compound  functional  remark  electron barrier [eV]
Nb3Te on 6H-SiC(0001)  ML-r²SCAN with HSE06 band edges  this method failed a lab check  0.73
HfRh3 on ZnS(001)  ML-r²SCAN with HSE06 band edges  this method failed a lab check  1.01